Learned estimates of DFT results for known or invented materials.

UNiCsS₃ (P2₁/m)
functional: ML-HSE06 hybrid DFT
predicted band gap: 0.56 eV

a-Se-S-Si-Ge-As (18 at.% S, 16 at.% Si, 11 at.% Ge and 11 at.% As, balance Se)
functional: ML-HSE06 hybrid DFT
remark: a learned potential made the glass
predicted band gap excluding tail states: 2.59 eV